Surrogate-model predictions

Crystal; Method; Work of separation [J/m2]
P-62m Pd2Si(0001) on P63/mmc Zr(10-11); estimated r2SCAN+rVV10; 3.9
Fm-3m Cu(110) on Fm-3m VN(100); estimated r2SCAN+rVV10; 2